# Predictions of a model fitted to DFT for possibly hypothetical materials (not simulated directly)

With ML-r²SCAN shifted to the HSE06 gap, we obtain for Cd2CuZnAc2F14 in P-1 an optical absorption coefficient for vertical transitions at a wavelength of 589 nm of 0.0 per μm.

With ML-r²SCAN shifted to the HSE06 gap, we obtain for BaAgF4 in I4/mcm an optical absorption coefficient for vertical transitions at a wavelength of 589 nm of 0.0 per μm.

Calculations on C22H32MnN12O10 in P-1 with ML-r²SCAN+rVV10 shifted to the HSE06 gap yield an optical absorption coefficient for vertical transitions at a wavelength of 589 nm of 0.0 per μm.

Calculations on Zr7WMo8O32 in I-42m with ML-r²SCAN+U shifted to the HSE06 gap yield an optical absorption coefficient for vertical transitions at a wavelength of 589 nm of 2.3 per μm.

With ML-r²SCAN+rVV10 shifted to the HSE06 gap, we obtain for CsNaHg2Br6 in R-3 an optical absorption coefficient for vertical transitions at a wavelength of 589 nm of 0.0 per μm.

With ML-r²SCAN shifted to the HSE06 gap, we obtain for Y3Zr2Zn6P9O37 in P-3 an optical absorption coefficient for vertical transitions at a wavelength of 589 nm of 0.0 per μm.

With ML-r²SCAN shifted to the HSE06 gap, we obtain for RbMg2AlS4 in Pmmm an optical absorption coefficient for vertical transitions at a wavelength of 589 nm of 0.0 per μm.

Calculations on C3H7CdCl2NO2 in Pna21 with ML-r²SCAN+rVV10 shifted to the HSE06 gap yield an optical absorption coefficient for vertical transitions at a wavelength of 589 nm of 0.0 per μm.

Calculations on BaBe2FeH8 in P-3m1 with ML-r²SCAN shifted to the HSE06 gap yield an optical absorption coefficient for vertical transitions at a wavelength of 589 nm of 0.0 per μm.

Calculations on CuInSiSe4 in I-4 with ML-r²SCAN shifted to the HSE06 gap yield an optical absorption coefficient for vertical transitions at a wavelength of 589 nm of 0.5 per μm.

With ML-r²SCAN+rVV10 shifted to the HSE06 gap, we obtain for AsS2 in P21 an optical absorption coefficient for vertical transitions at a wavelength of 589 nm of 0.5 per μm.

Calculations on C14H12Br2HgCr2O4 in C2/c with ML-r²SCAN+rVV10 shifted to the HSE06 gap yield an optical absorption coefficient for vertical transitions at a wavelength of 589 nm of 0.0 per μm.